Sr₂Au₃Ga₆ (space group P6̄2m, #189), (112̄1)-oriented surface | ML-r2SCAN+rVV10 | WF: 3.76 eV
AgMoRhSO8 (space group P1) | ML-r2SCAN+U | hole mass: 4.5 m0
In0.8125Ga0.1875As/In0.5Al0.5As on InAs0.0625P0.9375(001) | ML-HSE06 + spin-orbit coupling (remark: this method failed a lab check) | hole barrier from In₀.₈₁₂₅Ga₀.₁₈₇₅As into In₀.₅Al₀.₅As: 0.35 eV
La₂AgAu₄Se₃ (space group P4̄m2, #115) | ML-HSE06 | predicted energy gap: 0.00 eV
amorphous Ca58Ge42 oxide | ML-r2SCAN+rVV10 (remark: a learned potential made the glass) | elastic modulus (E): 70 GPa
InAs0.125P0.875/In0.3125Al0.3125Ga0.375P0.875Sb0.125 on In0.125Ga0.875As(001) | ML-HSE06 + spin-orbit coupling (remark: this method failed a lab check) | hole barrier from InAs₀.₁₂₅P₀.₈₇₅ into In₀.₃₁₂₅Al₀.₃₁₂₅Ga₀.₃₇₅P₀.₈₇₅Sb₀.₁₂₅: 0.03 eV
NaNd₂HO₃ (space group Immm, #71), (101)-oriented surface | ML-r²SCAN | γ_surf: 0.79 J/m2
Th3BiN (space group Cmcm), (112) surface | ML-RPBE | E_ads of CO (RPBE): -2.37 eV
BaMg₂F₆ (space group C2, #5) | ML-HSE06 | clamped-ion dielectric permittivity ε(∞): 1.96
Si₁₃As₃₃Te₁₈Se₃₆ glass (at.%) | ML-HSE06 (remark: a learned potential made the glass) | predicted electronic gap not counting tail states: 2.01 eV
GaSnIrS₂ (space group Cm, #8) | ML-r²SCAN | shear modulus G: 56 GPa
Mg₃FeWMoO₉ (space group P4mm, #99) | ML-r²SCAN | predicted energy gap: 0.09 eV
MgHg₂ZnTe₄ (space group I4̄, #82), mercury vacancy defect (Vac_{Hg}), at the defect's most favorable μ limit | ML-r2SCAN+rVV10 with HSE06 band edges (remark: further charges may be stable) | defect formation energy E^f for a mid-gap Fermi level: 1.08 eV
HfFeSi (space group Pnma, #62), (201)-oriented surface | ML-r²SCAN | WF: 4.08 eV
Y₇Se (space group P2/m, #10), (100)-oriented surface | ML-r²SCAN | WF: 3.08 eV
a-HfO₂ with a La₃Cd metal gate, with 2 interfacial O atoms per nm² | ML-r²SCAN (remark: a learned potential made the glass) | unrelaxed interfacial separation energy per unit area: 3.36 J/m2
Ti₂Ni₁₃ (space group P1̄, #2) | ML-r²SCAN | predicted energy gap: 0.00 eV
Th₉Si₇O₃₂ (space group I4̄2m, #121) | ML-r²SCAN | formation energy: -3.65 eV/atom
As₃₂Sb₇Se₆₁ glass (at.%) | ML-r2SCAN with HSE06's shift (remark: a learned potential made the glass; this method failed a lab check) | predicted optical band gap E_g from the Tauc plot: 1.52 eV
TlNi2GeO3(GaO4) (space group R-3) | ML-r2SCAN+U | shear modulus G: 58 GPa
ZrCoZnIn (space group F-43m) | ML-HSE06 | predicted energy gap: 0.00 eV
amorphous Si31As20Se40S9 | ML-r2SCAN+D3 (remark: a learned potential made the glass) | formation energy: -0.27 eV/atom
In(SeH)Se (space group Cc, #9), temperature: 300 | ML-r²SCAN | average lattice thermal conductivity κ_L at 300 K without isotope scattering (Boltzmann transport equation, r2SCAN): 2.22 W/mK
CsRb3Y2Sc2Te8 (space group P2/m) | ML-r2SCAN+rVV10 | electron effective mass: 0.68 m0
MgGa₂S₄ (space group Fd3̄m, #227), interstitial sulfur (Sᵢ) | ML-r2SCAN with HSE06 band edges (remark: further charges may be stable) | (+1/0) thermodynamic transition level above the valence band edge: 0.90 eV
Ir₅Zn₃ (space group Cmmm, #65), (100)-oriented surface | ML-RPBE | γ_surf: 1.67 J/m2
Ca₂Ga₃Pd₅ (space group Ibam, #72), (101)-oriented surface | ML-RPBE | DFT (RPBE) adsorption energy for H*: -0.24 eV
MgGeF₆ (space group R3̄m, #166), tantalum-for-germanium substitution (Ta_{Ge}) | ML-HSE06 (remark: further charges may be stable) | (+1/0) thermodynamic transition level above the valence band edge: 6.34 eV
HfO2 (space group Pca21), Be on Hf's site | ML-r²SCAN (remark: further charges may be stable) | acceptor ionization energy (0/-1): 1.34 eV
wurtzite-type BeO (112̄0) with a NiAl (110) overlayer | ML-r2SCAN+rVV10 with HSE06 band edges | electron injection barrier: 4.97 eV
Ta₂W₂O₁₁ (space group C2, #5) | ML-r²SCAN | hole mass: 3.6 m0
SrTa2N4 (space group Cmcm) | ML-r2SCAN+rVV10 | formation energy: -1.40 eV/atom